According to ML-DFT-r2SCAN, CsNp(PO4)2 in P-3 has an electronic part of the relative permittivity (εel) of 3.0. According to ML-DFT-r2SCAN, Nb4P2S21 in C2/c has an ε∞ (r2SCAN) of 5.4. At the ML-DFT-r2SCAN level, AgO4ScZn2 in Pmn21 shows an ε∞ (r2SCAN) of 4.4. According to ML-DFT-HSE06, CaSr2(SO4)3 in P63/m has an electronic part of the relative permittivity (εel) of 2.4. According to ML-r2SCAN and r2SCAN+rVV10, Br13Fr4Ho3In2Po3 in Pmmn has an electronic part of the relative permittivity (εel) of 4.1. At the ML-DFT-HSE06 level, AlO4V in I-4 shows an electronic part of the relative permittivity (εel) of 2.4. According to ML-DFT-HSE06, Co3CrFO4 in P2/m has an electronic part of the relative permittivity (εel) of 4.5. At the ML-DFT-HSE06 level, AlO9P3 in P4/nmm shows an electronic part of the relative permittivity (εel) of 2.4. According to ML-DFT-r2SCAN, SnGe2Se6 in Fd-3m has an ε∞ (r2SCAN) of 10. According to ML-DFT-HSE06, MgBe12ZnC4N4 in P-1 has an electronic part of the relative permittivity (εel) of 5.7. At the ML-DFT-r2SCAN level, B4In2O9 in P-1 shows an electronic part of the relative permittivity (εel) of 3.2. According to ML-DFT-HSE06, Zr(CO3)2 in P31c has an electronic part of the relative permittivity (εel) of 2.9.